ML-r2SCAN+rVV10 gives a-Hf₁₅.₄La₉.₇Al₈.₃Ta₂.₅O₆₄.₁ (remark: a learned potential made the glass) a density of 7.3 g/cm³. ML-r2SCAN+rVV10 predicts that amorphous germanium-arsenic-tellurium (20 at.% Ge, 26 at.% As and 54 at.% Te) (remark: a learned potential made the glass) has a density of 5.3 g/cm³. ML-r2SCAN+rVV10 predicts that a-Sn₂₄.₉Al₅.₃Si₂.₅Mg₂.₅O₆₅ (remark: a learned potential made the glass) has a density of 5.8 g/cm³. ML-r2SCAN+rVV10 predicts that a-AgSb₆Se₃ (remark: a learned potential made the glass) has a density of 6.1 g/cm³. ML-r2SCAN+rVV10 predicts that amorphous Ti₀.₃₇Sn₀.₃₂Al₀.₃₁O₁.₃₄₂N₀.₃₃₅ (remark: a learned potential made the glass) has a density of 4.8 g/cm³. ML-r2SCAN+rVV10 predicts that a-Y₁₆.₁Sr₁₁.₃Ta₈.₈Si₄O₄₈.₅N₁₁.₄ (remark: a learned potential made the glass) has a density of 5.6 g/cm³. ML-r2SCAN+rVV10 predicts that a-Ta₂₉.₉O₆₁N₉.₁ (remark: a learned potential made the glass) has a density of 8.0 g/cm³. ML-r2SCAN+rVV10 predicts that amorphous Zn61Si39 oxide (remark: a learned potential made the glass) has a density of 4.0 g/cm³. ML-r2SCAN meta-GGA predicts that molybdenum-phosphorus metallic glass (93 at.% Mo and 7 at.% P) (remark: a learned potential made the glass) has a density of 9.6 g/cm³. ML-r2SCAN+rVV10 predicts that amorphous Ge6Si4Se39Te51 (remark: a learned potential made the glass) has a density of 5.0 g/cm³. ML-r2SCAN+rVV10 gives amorphous Si68Fe32 oxynitride with 25% N (remark: a learned potential made the glass) a density of 3.2 g/cm³. ML-r2SCAN+rVV10 gives a-B₂₀.₆Ge₈.₇W₅.₆O₆₅.₁ (remark: a learned potential made the glass) a density of 3.3 g/cm³.